Approximate values from a learned model for known or invented materials.

Fr6OTe [R-3m] was studied in ML-r2SCAN+rVV10, where its energy of formation equals -0.86 eV/atom.
Within ML-r2SCAN+rVV10, La5S7 [C2/m] is found to have an energy of formation of -2.51 eV/atom.
Within ML-r²SCAN, Sr3Ni4Ga2 [C2/m] is found to have an energy of formation of -0.26 eV/atom.
C12H8CdCl2N2 [C2/c] was studied in ML-r2SCAN+rVV10, where its energy of formation equals -0.12 eV/atom.
Ce2Ru2Pd [Cmmm] was studied in ML-r²SCAN, where its energy of formation equals -0.44 eV/atom.
Sr8Y6Sn5Sb8Au2 [Pm] was studied in ML-r²SCAN, where its energy of formation equals -1.10 eV/atom.
K2Be3SnAs4 [Cm] was studied in ML-r²SCAN, where its energy of formation equals -0.43 eV/atom.
beta-Ca2(SO4)2·H2O was studied in ML-r²SCAN, where its energy of formation equals -2.10 eV/atom.